Learned estimates of DFT results for real and hypothetical materials (not first-principles results):

When hexagonal Al3Hf2Mg (space group P63/mmc) is calculated with ML-r2SCAN, the Drude plasma energy ħΩ_p is 3.04 eV.
We ran ML-r2SCAN on tetragonal GaIn2Mg5 (space group I4/mmm) and found that its Drude plasma energy ħΩ_p is 7.76 eV.
We ran ML-r²SCAN+rVV10 on monoclinic SnY6Si2Te3 (space group C2/m) and found that its Drude plasma energy ħΩ_p is 1.79 eV.
We ran ML-r2SCAN on orthorhombic Co4GaAlZr4 (space group Pmmm) and found that its Drude plasma energy ħΩ_p is 2.43 eV.
We ran ML-r2SCAN on monoclinic Fe5Tc (space group C2/m) and found that its Drude plasma energy ħΩ_p is 4.29 eV.
We ran ML-r2SCAN on cubic PdOsSb6 (space group Pn-3) and found that its Drude plasma energy ħΩ_p is 1.35 eV.
We ran ML-r2SCAN on CaMn2Co5 (space group P-3m1) and found that its Drude plasma energy ħΩ_p is 3.88 eV.
We ran ML-r²SCAN, from the Fermi surface on Y4Zr5 (space group R-3m) and found that its mean intraband plasma frequency is 2.53 eV.
We ran ML-r2SCAN on orthorhombic Co3ZnTa3Sc9La6 (space group Cmmm) and found that its Drude plasma energy ħΩ_p is 2.04 eV.
When orthorhombic Sn2IrSc (space group Immm) is calculated with ML-r2SCAN, the Drude plasma energy ħΩ_p is 3.11 eV.
When Cu12GeSi3 (space group Im-3m) is calculated with ML-r2SCAN, the Drude plasma energy ħΩ_p is 6.83 eV.
When monoclinic Co2Tb3Ge4 (space group C2/m) is calculated with ML-r2SCAN, the Drude plasma energy ħΩ_p is 2.12 eV.
We ran ML-r2SCAN on Ta2CSe (space group R-3m) and found that its Drude plasma energy ħΩ_p is 4.62 eV.
When trigonal Zn2Pt2SrCd (space group P-3m1) is calculated with ML-r2SCAN, the Drude plasma energy ħΩ_p is 5.66 eV.
We ran ML-r2SCAN on SrCa2Au2 (space group Cmc21) and found that its Drude plasma energy ħΩ_p is 2.85 eV.
When monoclinic Au5Ni10In3Y3 (space group Cm) is calculated with ML-r2SCAN, the Drude plasma energy ħΩ_p is 3.04 eV.
We ran ML-r2SCAN on tetragonal MgSr3 (space group P4/mmm) and found that its Drude plasma energy ħΩ_p is 3.51 eV.
We ran ML-r2SCAN on tetragonal Y2CaSrSi2 (space group P4mm) and found that its Drude plasma energy ħΩ_p is 1.24 eV.
We ran ML-r2SCAN on CaNiAs2 (space group Cmcm) and found that its Drude plasma energy ħΩ_p is 4.32 eV.
We ran ML-r2SCAN on hexagonal BiIn5Sr5 (space group P-6m2) and found that its Drude plasma energy ħΩ_p is 1.23 eV.
When tetragonal Ru6Pd2Ag4Ga3Sr3 (space group P4/mmm) is calculated with ML-r2SCAN, the Drude plasma energy ħΩ_p is 3.36 eV.
We ran ML-r2SCAN on hexagonal Au4RhAl9Nb6 (space group P6/mmm) and found that its Drude plasma energy ħΩ_p is 2.65 eV.
We ran ML-r2SCAN on Y2Ni3In (space group R-3m) and found that its Drude plasma energy ħΩ_p is 4.06 eV.
We ran ML-r2SCAN on monoclinic Ga2Zn2Au3 (space group C2/m) and found that its Drude plasma energy ħΩ_p is 6.94 eV.
We ran ML-r2SCAN on Y4Co3B8RuRh4 (space group Amm2) and found that its Drude plasma energy ħΩ_p is 2.62 eV.
When trigonal KTlY2O (space group P321) is calculated with ML-r2SCAN, the Drude plasma energy ħΩ_p is 0.60 eV.
When Ca2MgRh3 (space group P63/mmc) is calculated with ML-r2SCAN, the Drude plasma energy ħΩ_p is 3.45 eV.
When tetragonal Ni3Ga4CrV8 (space group P4/mmm) is calculated with ML-r2SCAN, the Drude plasma energy ħΩ_p is 2.53 eV.
When tetragonal Rh2Zn3Mn7Sc2Hf8 (space group I-42m) is calculated with ML-r2SCAN, the Drude plasma energy ħΩ_p is 1.65 eV.
When Y2Co3SAs4 (space group P-4m2) is calculated with ML-r2SCAN, the Drude plasma energy ħΩ_p is 3.43 eV.
When NbSe4 (space group P21/c) is calculated with ML-r²SCAN+rVV10, the Drude plasma energy ħΩ_p is 2.09 eV.
We ran ML-r2SCAN on tetragonal AuIrNb2 (space group P4/mmm) and found that its Drude plasma energy ħΩ_p is 6.39 eV.